Estimated by a model fitted to DFT

When magnesium diboride (10-10) (P6/mmm) deposited on potassium chloride (110) (Fm-3m) is calculated with ML-predicted r²SCAN+rVV10 (remark: this method failed a lab check: work of separation), the work of separation W_sep is 0.7 J m⁻².